## RbRa2Ni2F9 (space group R3m, no. 160)
ML-r2SCAN+U results
highest magnetic moment on any atom: 1.74 Bohr magnetons

## MnNi7 (space group P4/mmm, no. 123)
ML-DFT (r2SCAN) results
highest magnetic moment on any atom: 3.63 Bohr magnetons

## Sr3NiRhO6 (space group R-3c)
ML-r2SCAN+U results
highest magnetic moment on any atom: 1.73 Bohr magnetons

## Ga2RuS5 (space group Cmcm)
ML-DFT (r2SCAN) results
highest magnetic moment on any atom: 0.75 Bohr magnetons